Estimated by a model fitted to DFT

With ML-r2SCAN+rVV10, we obtain for Hf5Ge3(10-11) on top of PbI2(0001) [4H polytype] (remark: this method failed a lab check: work of separation) an interfacial work of separation of 1.05 J/m².
Calculations on Cmcm ZrSi2(010) on Immm Nb3B4(001) with ML-r2SCAN+rVV10 yield an interfacial work of separation of 4.29 J/m².
Calculations on MgAl2C2(10-11) on top of Na4OI2(001) with ML-r2SCAN+rVV10 yield an interfacial work of separation of 0.24 J/m².
With ML-r2SCAN+rVV10, we obtain for Au(110) on top of Mo5Si3(110) an interfacial work of separation of 3.18 J/m².